an ML model of a dielectric-dependent hybrid + spin-orbit coupling gives β-Al1.25Ga0.75O3/β-Al0.75In0.25GaO3 on β-Ga2O3(−201) (remark: this method failed a lab check) a hole barrier from β-Al1.25Ga0.75O3 into β-Al0.75In0.25GaO3 of -0.33 eV.